Al2Ga7CuSn2P12 in F-43m by ML-r²SCAN => largest clamped film e31f 0.095 C/m²
Al2CdCu2Hg3S8 in Pmn21 by ML-r²SCAN => largest clamped film e31f 0.57 C/m²